ML estimates for real and hypothetical materials.

[ML-r2SCAN with HSE06 band edges] Sc on AlGaN2(0001) (remark: this method failed a lab check): n-type barrier height = 1.55 eV
[ML-r2SCAN with HSE06 band edges] Ni₂In on an InP(110) substrate (remark: this method failed a lab check): n-type barrier height = 0.36 eV